Values estimated by a neural network for possibly hypothetical materials.

ML-r2SCAN predicts that orthorhombic P₂Pb₅N₄O₆ (Amm2) has a r²SCAN bandgap excluding SOC of 2.22 eV.